According to ML-r2SCAN+rVV10 with HSE06 band edges, Fe(110) on SnO2(101) (rutile structure) has an electron barrier of -0.20 eV.
At the ML-r2SCAN+rVV10 with HSE06 band edges level, the LiTaO₃(101̄0)–Al₃Sc(111) interface shows an electron barrier of 0.79 eV.
According to ML-r2SCAN+rVV10 with HSE06 band edges, the Sr-terminated SrSnO₃(010)–Pb(001) interface has an electron barrier of 0.60 eV.
According to ML-r2SCAN+rVV10 with HSE06 band edges, the MgF₂(100)–Ga(010) interface has an electron barrier of 2.91 eV.
At the ML-r2SCAN+rVV10 with HSE06 band edges level, the LiYF₄(112)–Co(0001) interface shows an electron barrier of 4.19 eV.
According to ML-r2SCAN+rVV10 with HSE06 band edges, Sb(0001) on MoO3(100) (molybdite structure) has an electron barrier of 0.42 eV.
At the ML-r2SCAN+rVV10 with HSE06 band edges level, the Mg₂SiO₄(100)–Sc(0001) interface shows an electron barrier of 1.79 eV.
At the ML-r2SCAN+rVV10 with HSE06 band edges level, the NaCl(110)–Ti(0001) interface shows an electron barrier of 1.21 eV.
According to ML-r2SCAN+rVV10 with HSE06 band edges, the BaO-terminated BaTiO₃(001)–Zn(0001) interface has an electron barrier of 1.05 eV.
At the ML-r2SCAN+rVV10 with HSE06 band edges level, Ru(0001) on Si2N2O(010) (sinoite structure) shows an electron barrier of 4.25 eV.
At the ML-r2SCAN+rVV10 with HSE06 band edges level, the MgAl₂O₄(001)–AgMg(110) interface shows an electron barrier of 2.50 eV.
At the ML-r2SCAN+rVV10 with HSE06 band edges level, the CeO₂(111)–Nb(110) interface shows an electron barrier of 0.67 eV.